amorphous (CaO)0.506(B2O3)0.148(SiO2)0.259(Al2O3)0.086 | ML-r2SCAN (remark: a learned potential made the glass) | static relative permittivity: 8.4
amorphous Ta49Al27Pb24 oxide | ML-r2SCAN (remark: a learned potential made the glass) | static relative permittivity: 16.0
amorphous Ga62Si35Y3 oxide | ML-r2SCAN (remark: a learned potential made the glass) | static relative permittivity: 8.3
amorphous Ta75Ge25 oxynitride with 46% N | ML-r2SCAN (remark: a learned potential made the glass) | static relative permittivity: 20.8
amorphous Si63Sb32Ga5 oxide | ML-r2SCAN (remark: a learned potential made the glass) | static relative permittivity: 6.35
amorphous Cu90H10 (at.%, 2.226 g/cm3) | ML-r2SCAN (remark: a learned potential made the glass) | static relative permittivity: 16.2
amorphous (SiO2)0.561(Al2O3)0.223(ZnO)0.166(P2O5)0.051 | ML-r2SCAN (remark: a learned potential made the glass) | static relative permittivity: 5.79
amorphous Al81Hf19 oxynitride with 46% N | ML-r2SCAN (remark: a learned potential made the glass) | static relative permittivity: 12.0
amorphous Hf61Al39 oxynitride with 72% N | ML-r2SCAN (remark: a learned potential made the glass) | static relative permittivity: 19.9
amorphous Ga22Te7Se71 | ML-r2SCAN (remark: a learned potential made the glass) | static relative permittivity: 13.2
amorphous Ge45Ga27Se22Te6 | ML-r2SCAN (remark: a learned potential made the glass) | static relative permittivity: 18.5
amorphous B58Bi24W18 oxide | ML-r2SCAN (remark: a learned potential made the glass) | static relative permittivity: 10.1